Estimates, from a fitted model

# ML-estimated work function [eV]; ML-estimated Debye temperature [K]; ML-estimated coefficient of linear thermal expansion [10⁻⁶ K⁻¹]; ML-estimated highest phonon frequency ω_max [THz]; ML-estimated thermal conductivity [W/(m K)]
K2.53Rb0.47Sb2Au3 | 3.2 143 35.5 5.88 0.74
Zr0.1Ca0.9B6 [Pm-3m, No. 221] | 3.0 819 4.5 38.9 21
In1 Sb1 Se2 Te1 | 5.2 165 15.0 6.19 0.56
Cu1 Pr1 S3 Ti1 | 4.2 326 14.0 10.4 1.1
As1 Te2 | 5.0 170 18.6 5.68 7.8
Br2 Cu2 O1 | 5.7 177 19.0 19.7 1.9
Ce0.7Ca0.3B6 | 2.6 744 5.6 38.9 22
La1.04Sr1.96Mn2O7 | 4.2 466 10.9 19.4 5.9
Zr0.9Sr0.1B6 | 4.9 748 4.9 37.0 36
Sr0.28La0.72ZnO3 | 4.8 411 13.1 20.1 2.2
LaK2 | 2.2 108 40.6 3.94 18
IrP | 5.4 344 8.6 14.3 18
MgO2 | 5.1 816 10.4 26.7 14
B2 In1 | 4.2 437 11.4 27.5 66
SrNi1.87Co0.13As2 | 3.2 242 17.5 7.35 15
Yb0.8Tm0.2 | 2.6 121 23.3 3.80 1.3
Cl1 Se2 | 5.1 152 37.9 9.42 1.3
ZrS1.4Se0.6 | 5.3 254 12.6 9.79 6.1
Sn3S4 | 4.7 220 14.3 9.33 1.1
Ba1 Ca3 Ge2 | 2.8 260 16.8 6.18 1.2
Nb3.7Ge0.3 | 4.2 292 8.4 7.40 13
La0.98Pr0.02B5.86 | 2.8 734 6.1 35.2 100
B6 Fe1 | 5.2 1107 7.4 31.0 30
Gd1 Si1 Te1 | 4.6 245 12.0 11.1 6.2
Zn0.96Be0.04Te [F-43m, No. 216] | 5.1 228 8.4 9.32 7.2
Ba1 Ge4 O8 | 5.5 413 6.3 27.0 2.6
Mo1 Nb2 | 4.4 337 6.7 7.86 76
Hg1 N4 Ni1 O4 Ti4 [Pbcn, No. 60] | 4.5 462 8.7 24.9 2.8
Ge0.04Si0.96C | 5.2 1081 2.5 26.5 170
ReSi0.15Ge0.85 | 4.8 330 8.9 11.9 7.9
Ca2O | 2.9 337 22.6 10.1 78
RbSnCl3 | 4.6 161 29.5 5.87 0.65